Surrogate-model predictions

rhombohedral rhodium trifluoride (01-12) on an orthorhombic palladium tetrafluoride (100) substrate / ML-estimated r2SCAN+rVV10 / work of interfacial separation: 1.53 J/m2
P-6m2 ZrTe(10-10) on I4/m Ba2CaWO6(110) / ML-estimated r2SCAN+rVV10 (remark: this method failed a lab check: work of separation) / work of interfacial separation: 0.45 J/m2
titanium disilicide (010) (Fddd) on a rhombohedral KLaTe₂(01-12) substrate / ML-estimated r2SCAN+rVV10 (remark: this method failed a lab check: work of separation) / work of interfacial separation: 1.09 J/m2
tetragonal tin(100) on a CrB-type tantalum monoboride (010) substrate / ML-estimated r2SCAN+rVV10 / work of interfacial separation: 3.39 J/m2
trigonal titanium diselenide (0001) on a hexagonal cadmium(0001) substrate / ML-estimated r2SCAN+rVV10 / work of interfacial separation: 0.66 J/m2
Bi(0001) on LaGaO3(010) (orthorhombic perovskite structure) / ML-estimated r2SCAN+rVV10 (remark: this method failed a lab check: a work of adhesion's change between two substrates) / work of separation (WoS): 1 J/m2
I4/m Zr5Te4(110) on P4/mbm Nb3Si2(100) / ML-estimated r2SCAN+rVV10 / work of interfacial separation: 1.93 J/m2
cubic LaPt₂(111) on a tetragonal AlInP₂(100) [zincblende (110)] substrate / ML-estimated r2SCAN+rVV10 (remark: this method failed a lab check: work of separation) / work of interfacial separation: 1.92 J/m2
cubic indium phosphide (100) on a rhombohedral KDyS₂(10-14) substrate / ML-estimated r2SCAN+rVV10 / work of interfacial separation: 0.77 J/m2
orthorhombic cobalt monoboride (001) on a monoclinic InGa₃N₄(010) [wurtzite (11-20)] substrate / ML-estimated r2SCAN+rVV10 (remark: this method failed a lab check: work of separation) / work of interfacial separation: 2.98 J/m2
tetragonal hafnium oxide (001) on a hexagonal BaAgSb(10-10) substrate / ML-estimated r2SCAN+rVV10 / work of interfacial separation: 0.61 J/m2
P63/mmc InGaO3(0001) on Aem2 Bi2TeO5(100) / ML-estimated r2SCAN+rVV10 / work of interfacial separation: 0.64 J/m2
wurtzite-type gallium nitride (11−20)/lanthanum(111) interface / ML-estimated r2SCAN+rVV10 (remark: this method failed its lab check) / work of separation (WoS): 2.55 J/m2
Na(110) on BaO-ended BaZrO3(001) (cubic perovskite structure) / ML-estimated r2SCAN+rVV10 (remark: this method failed a lab check: a work of adhesion's change between two substrates) / work of separation (WoS): 0.42 J/m2
P63/mmc Nb2GaC(0001) on Fm-3m MgS(100) / ML-estimated r2SCAN+rVV10 (remark: this method failed a lab check: work of separation) / work of interfacial separation: 1.93 J/m2
A15 Nb₃Au(100) on a rhombohedral molybdenum diboride (10-11) substrate / ML-estimated r2SCAN+rVV10 / work of interfacial separation: 4.53 J/m2